ML estimates:

A Cl substitutional on O in bismuth oxide (Bi2O3) [Pccn, No. 56] was studied in ML-DFT-HSE06 (remark: further charges may be stable), where its acceptor ionization energy (0/−1) equals 2.88 eV. Within ML-r2SCAN with HSE06 band edges, an Au substitutional on Te in potassium tellurite (K2TeO3) [P-3, No. 147] (remark: further charges may be stable) is found to have an acceptor ionization energy (0/−1) of 2.43 eV. Be vacancy in Be2Si2Sb3P [C2] was studied in ML-r2SCAN with HSE06 band edges (remark: further charges may be stable), where its acceptor ionization energy (0/−1) equals 0.17 eV. A Mg-on-Np antisite defect in Np3MgRb2O12 [R-3m, No. 166] was studied in ML-r2SCAN with HSE06 band edges (remark: further charges may be stable), where its acceptor ionization energy (0/−1) equals 1.34 eV.